{"compound": "ScMnC2", "space_group": "P4/nmm", "method": "ML-r²SCAN, quasi-harmonic to first order", "mean linear thermal expansion coefficient at 300 K from r2SCAN [ppm/K]": 8.1}
{"compound": "B6P", "space_group": "Pmna", "method": "ML-r²SCAN+rVV10", "average linear thermal expansion coefficient at 300 K [ppm/K]": 2.7}
{"compound": "Cu5Ge3", "space_group": "P63/mcm", "method": "ML-DFT-r2SCAN", "average linear thermal expansion coefficient at 300 K [ppm/K]": 20.2}
{"compound": "CaPd2Ge", "space_group": "I4/m", "method": "ML-r²SCAN, quasi-harmonic to first order", "mean linear thermal expansion coefficient at 300 K from r2SCAN [ppm/K]": 14.1}
{"compound": "Ti2Mn3InN3O", "space_group": "Cm", "method": "ML-DFT-r2SCAN", "average linear thermal expansion coefficient at 300 K [ppm/K]": 9.9}
{"compound": "Li4IrGa2", "space_group": "R-3m", "method": "ML-r²SCAN, quasi-harmonic to first order", "mean linear thermal expansion coefficient at 300 K from r2SCAN [ppm/K]": 25.7}
{"compound": "CaSi(AsO4)2", "space_group": "C2/c", "method": "ML-DFT-r2SCAN", "average linear thermal expansion coefficient at 300 K [ppm/K]": 9.0}
{"compound": "BeSiAs2", "space_group": "I-42d", "method": "ML-DFT-r2SCAN", "average linear thermal expansion coefficient at 300 K [ppm/K]": 5.3}
{"compound": "Ni5CuZn3", "space_group": "I4mm", "method": "ML-r²SCAN, quasi-harmonic to first order", "mean linear thermal expansion coefficient at 300 K from r2SCAN [ppm/K]": 13.5}
{"compound": "AlGaNi2", "space_group": "P4/nbm", "method": "ML-DFT-r2SCAN", "average linear thermal expansion coefficient at 300 K [ppm/K]": 13.9}
{"compound": "Mn3Co2Pt3Rh4", "space_group": "Fm-3m", "method": "ML-DFT-r2SCAN", "average linear thermal expansion coefficient at 300 K [ppm/K]": 10.4}
{"compound": "BiAsO4", "space_group": "P3_121", "method": "ML-DFT-r2SCAN", "average linear thermal expansion coefficient at 300 K [ppm/K]": 11.4}
{"compound": "WP4", "space_group": "C2/c", "method": "ML-DFT-r2SCAN", "average linear thermal expansion coefficient at 300 K [ppm/K]": 5.4}
{"compound": "Cd3MgTe4", "space_group": "P-43m", "method": "ML-r²SCAN+rVV10", "average linear thermal expansion coefficient at 300 K [ppm/K]": 4.9}
{"compound": "Ni2Zn3", "space_group": "P-3m1", "method": "ML-DFT-r2SCAN", "average linear thermal expansion coefficient at 300 K [ppm/K]": 14.6}
{"compound": "Ho8Cr7TeO32", "space_group": "I222", "method": "ML-DFT-r2SCAN", "average linear thermal expansion coefficient at 300 K [ppm/K]": 6.9}
{"compound": "Gd3Sc5O12", "space_group": "Ia-3d", "method": "ML-DFT-r2SCAN", "average linear thermal expansion coefficient at 300 K [ppm/K]": 8.7}
{"compound": "ScAlSe3", "space_group": "P6_1", "method": "ML-r²SCAN, quasi-harmonic to first order", "mean linear thermal expansion coefficient at 300 K from r2SCAN [ppm/K]": 9.9}
{"compound": "C16H12O5S", "space_group": "P-1", "method": "ML-DFT-r2SCAN", "average linear thermal expansion coefficient at 300 K [ppm/K]": 20.4}
{"compound": "Sr10(SbO4)6S", "space_group": "P-3", "method": "ML-DFT-r2SCAN", "average linear thermal expansion coefficient at 300 K [ppm/K]": 10.3}
{"compound": "Gd2Ge2O7", "space_group": "P4_32_12", "method": "ML-DFT-r2SCAN", "average linear thermal expansion coefficient at 300 K [ppm/K]": 4.7}
{"compound": "Al4GeO8", "space_group": "C2/m", "method": "ML-r²SCAN, quasi-harmonic to first order", "mean linear thermal expansion coefficient at 300 K from r2SCAN [ppm/K]": 3.9}
{"compound": "Ni2LaAl", "space_group": "Fm-3m", "method": "ML-DFT-r2SCAN", "average linear thermal expansion coefficient at 300 K [ppm/K]": 17.1}
{"compound": "Sr3Cu4Zn2", "space_group": "C2/m", "method": "ML-r²SCAN, quasi-harmonic to first order", "mean linear thermal expansion coefficient at 300 K from r2SCAN [ppm/K]": 17.6}
{"compound": "Y10Po6Te9", "space_group": "P-4b2", "method": "ML-DFT-r2SCAN", "average linear thermal expansion coefficient at 300 K [ppm/K]": 12.6}
{"compound": "Ba3Ga3GeAs7", "space_group": "Pa-3", "method": "ML-r²SCAN+rVV10, quasi-harmonic to first order", "mean linear thermal expansion coefficient at 300 K from r2SCAN [ppm/K]": 13.1}
{"compound": "YN", "space_group": "Fm-3m", "method": "ML-DFT-r2SCAN", "average linear thermal expansion coefficient at 300 K [ppm/K]": 8.7}
{"compound": "Mg2SiO4", "space_group": "R-3", "method": "ML-r²SCAN, quasi-harmonic to first order", "mean linear thermal expansion coefficient at 300 K from r2SCAN [ppm/K]": 0.8}
{"compound": "Be2Cd3Hg3Te4Se4", "space_group": "P31", "method": "ML-r²SCAN, quasi-harmonic to first order", "mean linear thermal expansion coefficient at 300 K from r2SCAN [ppm/K]": 6.8}
{"compound": "Ba2Ge3", "space_group": "Fm-3m", "method": "ML-DFT-r2SCAN", "average linear thermal expansion coefficient at 300 K [ppm/K]": 18.1}
{"compound": "Al7WSi16", "space_group": "Fm-3m", "method": "ML-DFT-r2SCAN", "average linear thermal expansion coefficient at 300 K [ppm/K]": 7.5}
{"compound": "NiLa2O4", "space_group": "Fd-3m", "method": "ML-DFT-r2SCAN", "average linear thermal expansion coefficient at 300 K [ppm/K]": 8.6}